Predictions of a model fitted to DFT

Compound	Space group	Theory	Maximum shear piezoelectric coefficient d [pC/N]
K6HgSe4	No. 186	ML-r2SCAN+rVV10 and r2SCAN	48